At the ML-r2SCAN level, the (11-1) surface of K2SiSe3 [C2/m] shows an ionization energy of 4.6 eV.
According to ML-r2SCAN, amorphous SiO₂/HfO₂ with a mixed-oxide dipole layer (75% Pm, 25% Dy) (remark: a learned potential made the glass; this method failed a lab check; the HfO2 is largely crystalline) has a threshold shift of -0.51 V.
At the ML-r2SCAN level, antimony in molybdenum at 550 K shows a free energy of segregation to grain boundaries of -1.1 eV.
According to ML-r2SCAN, RbZn₂B₄Au₃O₆ [No. 12] (temperature: 300 K) has an isotopically pure lattice thermal conductivity of 2.2 W/(m K).